Estimates for ideal, clean interfaces

With ML-predicted r2SCAN+rVV10, we obtain for I4/m Ta4N5(001) on Fm-3m LiI(100) (remark: this method failed a lab check: work of separation) a work of separation of 0.6 J/m^2.
With ML-predicted r2SCAN+rVV10, we obtain for Ca(001) on rock salt-type TaC(001) (remark: this method has passed no lab check, and failed one on pairs that react) a work of separation of 1.5 J/m^2.
With ML-predicted r2SCAN+rVV10, we obtain for LiAlSi(110) [F$\bar{4}$3m] grown on InGaP$_2$(112) [P$\bar{4}$m2] [zincblende (110)] a work of separation of 2 J/m^2.
Calculations on Zr$_5$Te$_6$(10$\bar{1}$1) [P$\bar{3}$m1] grown on AcH$_2$(110) [Fm$\bar{3}$m] with ML-predicted r2SCAN+rVV10 yield a work of separation of 1.2 J/m^2.